Estimates, from a fitted model

Columns: ML-estimated elastic constant C11 [GPa]; ML-estimated melting point [kelvins]; ML-estimated formation enthalpy [eV/atom]
ErAsO$_{4}$ is 258 1948 -2.72
Ga$_{0.39}$Sc$_{1.61}$O$_{3}$ is 310 2354 -3.61
La0.92Ce0.08Si2 is 126 1784 -0.67
KCl$_{0.2}$Br$_{0.8}$ is 36.2 985 -2.08
IrAg is 299 1651 0.28
Si$_{0.1}$Sn$_{3.908}$P$_{2.92}$ is 102 811 -0.12
Tl$_{0.18}$K$_{2.82}$NaCr$_{2}$O$_{8}$ is 57 1019 -2.02
C$_{3}$N$_{2}$ is 63 573 0.41